# Properties predicted by machine learning for materials that may not exist (not calculations)

We ran ML-r2SCAN with spin–orbit coupling on AlGaTe4Zn (I-4, tetragonal) and found that its valence-band spin-splitting coefficient α is 0.1177 eV Å.
We ran ML-r2SCAN with spin–orbit coupling on Rb3NaSn2O6 (C2/m) and found that its valence-band spin-splitting coefficient α is 0.0000 eV Å.
We ran ML-r2SCAN with spin–orbit coupling on C8H2Cl2O4Cr (P21/c, monoclinic) and found that its valence-band spin-splitting coefficient α is 0.0000 eV Å.
When Br4CeCl2Cs2 (C2/m, monoclinic) is calculated with ML-r2SCAN with spin–orbit coupling, the valence-band spin-splitting coefficient α is 0.0000 eV Å.
When PaS6ScSn2 (P21/c, monoclinic) is calculated with ML-r2SCAN with spin–orbit coupling, the valence-band spin-splitting coefficient α is 0.0000 eV Å.
When Rb2RaCeSe4 (Imma) is calculated with ML-r2SCAN with spin–orbit coupling, the valence-band spin-splitting coefficient α is 0.0000 eV Å.
When Cu7BSbO6 (P32) is calculated with ML-r2SCAN with spin–orbit coupling, the valence-band spin-splitting coefficient α is 0.1379 eV Å.
When Br4Cs2F2Ti (C2/m, monoclinic) is calculated with ML-r2SCAN with spin–orbit coupling, the valence-band spin-splitting coefficient α is 0.0000 eV Å.